Neural-network predictions for materials that may not exist (not simulated directly).

| Crystal | Symmetry | Functional | Result |
|---|---|---|---|
| ordered SnSSe3 | P2_1/c | ML-r²SCAN+rVV10 | elastic constant C33 36 GPa |
| Ba4MnP4 | P4_2/nmc | ML-r²SCAN+rVV10 | logarithmic volume derivative of the magnetic moment 0.4 |
| LaY2Si7 | Cmmm | ML-r²SCAN | interconnect figure of merit ρλ 19 ×10⁻¹⁶ Ω m² |
| V2O5 | Cmcm | ML-HSE | estimated min. direct gap 3.7 eV |
| Hf2IrAl3 | R-3m | ML-r²SCAN | transverse speed of sound 3.2 km s⁻¹ |
| ScTi3Sb2 | I4mm | ML-r²SCAN | maximum plasma frequency 2.6 eV |
| Ca2Ni3AuAl4 | P-4m2 | ML-r²SCAN | spectral extent of optical hyperbolicity 0.00 eV |
| SrMgF4 | I4/mcm | ML-r²SCAN+U shifted to the HSE06 gap | zero-frequency electronic refractive index 1.41 |
| Zr3TaNi8Sn4 | I4/mcm | ML-r²SCAN | K/G 2.7 |
| Ti8Ga5As4Rh15 | I4/mmm | ML-r²SCAN | ρ × λ (worst axis) 98 ×10⁻¹⁶ Ω m² |
| LaAgIn | P-62m | ML-r²SCAN | optical dielectric constant (imaginary part, 633 nm) 21 |
| Zr2Ta3Co | P6_3/mmc | ML-r²SCAN | ρ × λ (worst axis) 20 ×10⁻¹⁶ Ω m² |